Formula, Functional, Remark, Ideal work of separation (W_sep) [J/m2]
CaB₂O₄(101)/TeO₂(110) interface, ML-r2SCAN+rVV10, this method failed a lab check, 0.66
Fm-3m ScAs(100) on P43212 Y2Ge2O7(001), ML-r2SCAN+rVV10, this method failed a lab check, 1.02
"PbSe(110)/Si(100) interface, coincidence cell 4", ML-r2SCAN+rVV10, this method failed a lab check, 1.28
FeSe₂(101)/BaAu₂O₄(112) interface, ML-r2SCAN+rVV10, this method failed a lab check, 1.72
Fm-3m Co2FeGa(111) on P21/m Ta2Se3(10-1), ML-r2SCAN+rVV10, this method failed a lab check, 1.74
Ia-3 Ho2O3(110) on Pm-3m NdHg(100), ML-r2SCAN+rVV10, this method failed a lab check, 1.86
Pb(110)/Ta₂Si(211) interface, ML-r2SCAN+rVV10, this method failed a lab check, 1.97
TbZn(110)/NiSb(0001) interface, ML-r2SCAN+rVV10, this method failed a lab check, 3.16
BaMg₂Sb₂(0001)/Mg₃NF₃(100) interface, ML-r2SCAN+rVV10, this method failed a lab check, 0.95
"FeCo(110)/BaWO₄(101) interface, coincidence cell 3", ML-r2SCAN+rVV10, this method failed a lab check, 0.56
RuAl(110)/NaErS₂(0001) interface, ML-r2SCAN+rVV10, this method failed a lab check, 0.51
SrY₂O₄(001)/CaTe(100) interface, ML-r2SCAN+rVV10, this method failed a lab check, 0.75
"rhombohedral LaAlO₃(01-12)/Na₂S₅(001) interface, coincidence cell 3", ML-r2SCAN+rVV10, this method failed a lab check, 1.00
NiB(110)/Sc₄C₃(100) interface, ML-r2SCAN+rVV10, this method failed a lab check, 3.38
MgF₂(100)/RbAgO(110) interface, ML-r2SCAN+rVV10, this method failed a lab check, 0.29
TaBO₄(100)/BaF₂(111) interface, ML-r2SCAN+rVV10, this method failed a lab check, 1.08